* amorphous silicon zirconium gallium oxynitride (Zr/(Si+Zr+Ga) = 0.2, Ga/(Si+Zr+Ga) = 0.2, N/(N+O) = 0.23): ML-r2SCAN+rVV10 (remark: a learned potential made the glass) formation energy E_f -2.45 eV atom⁻¹
* NaBa2ReN4 (space group Fmm2, orthorhombic), (111) face: ML-r²SCAN valence band maximum below the vacuum level 2.56 eV
* Ba2Au4TlSi3 (space group P-4m2, tetragonal): ML-r²SCAN shear modulus μ 29.5 GPa
* alpha-chromium metal, Sr as a dilute alloying solute: ML-r²SCAN dissolution energy from the elemental solute 5.48 eV